Predictions of a model fitted to DFT for known or invented materials.

ML-r2SCAN gives ScNiIrZn in I-4m2 a percentage of solar radiation absorbed by an opaque slab of 38.6 %.

ML-r2SCAN gives SrAgZn<sub>2</sub> in Pmn2<sub>1</sub> a percentage of solar radiation absorbed by an opaque slab of 28.0 %.

ML-r2SCAN gives CaMg<sub>2</sub>GaGe in P3m1 a percentage of solar radiation absorbed by an opaque slab of 50.0 %.

ML-r2SCAN gives Ca<sub>2</sub>AgGa<sub>2</sub> in C2/m a percentage of solar radiation absorbed by an opaque slab of 39.5 %.

ML-r2SCAN predicts that SnNi<sub>4</sub>Cu<sub>2</sub> in Cmmm has a percentage of solar radiation absorbed by an opaque slab of 33.5 %.

ML-r2SCAN gives VFeRuPt in Pmmm a percentage of solar radiation absorbed by an opaque slab of 36.1 %.

ML-r2SCAN gives BaEu<sub>8</sub> in I4/mmm a percentage of solar radiation absorbed by an opaque slab of 42.1 %.

ML-r2SCAN predicts that La<sub>2</sub>Zn<sub>2</sub>Sr in Immm has a percentage of solar radiation absorbed by an opaque slab of 36.4 %.

ML-r2SCAN gives LaNi2P2C in Amm2 a percentage of solar radiation absorbed by an opaque slab of 51.6 %.

ML-r2SCAN predicts that Y<sub>4</sub>Zr<sub>2</sub>Zn<sub>9</sub>Pd<sub>10</sub>Pt<sub>2</sub> in P1 has a percentage of solar radiation absorbed by an opaque slab of 38.1 %.

ML-r2SCAN predicts that Ti<sub>5</sub>Al<sub>4</sub>Si<sub>6</sub>Ge<sub>3</sub> in P2<sub>1</sub>/c has a percentage of solar radiation absorbed by an opaque slab of 44.4 %.

ML-r2SCAN gives V2MnCoIr2Ga2 in P-4m2 a percentage of solar radiation absorbed by an opaque slab of 46.6 %.